{"formula": "K2Ni2W3O12", "sg": "P213", "xc": "ML-r²SCAN+U", "estimated band-gap energy [eV]": 4.30}
{"formula": "GaMg9La3CaBa", "sg": "Pbcm", "xc": "ML-r²SCAN", "estimated band-gap energy [eV]": 0.00}
{"formula": "Ba4Ni3(GeN)2Ge", "sg": "C2/m", "xc": "ML-r²SCAN", "estimated band-gap energy [eV]": 0.00}
{"formula": "Cs2MgGeO4", "sg": "Pc", "xc": "ML-r²SCAN", "estimated band-gap energy [eV]": 4.43}
{"formula": "MoThC2", "sg": "Pnma", "xc": "ML-r²SCAN", "estimated band-gap energy [eV]": 0.00}
{"formula": "Na2Cr3BiSbRhS10", "sg": "P-1", "xc": "ML-r²SCAN+rVV10", "estimated band-gap energy [eV]": 0.94}
{"formula": "Cu2LiAsS4", "sg": "I-42m", "xc": "ML-r²SCAN", "estimated band-gap energy [eV]": 0.79}
{"formula": "Ca4As2Te", "sg": "R-3", "xc": "ML-r²SCAN", "estimated band-gap energy [eV]": 1.82}
{"formula": "Zr2GaSbO8", "sg": "Immm", "xc": "ML-r²SCAN", "estimated band-gap energy [eV]": 2.61}
{"formula": "Sr4FePtO8", "sg": "Fmm2", "xc": "ML-r²SCAN+U", "estimated band-gap energy [eV]": 0.00}
{"formula": "Nb4Si3", "sg": "Pnma", "xc": "ML-GGA-PBEsol", "estimated band-gap energy [eV]": 0.00}
{"formula": "Pt4Ag2GaSc", "sg": "P3", "xc": "ML-r²SCAN", "estimated band-gap energy [eV]": 0.00}